Estimated by a model fitted to DFT

We ran ML-estimated HSE on substitutional I on the O site neighboring an interstitial vanadium atom in ferroelectric orthorhombic HfO₂ (remark: shallow levels aren't counted) and found that its (2-/0) CTL below the CBM is 0.96 eV.

We ran ML-predicted r2SCAN on the Li_C–V_C complex [+1] in 3C-SiC and found that its long-range migration barrier is 4.42 eV.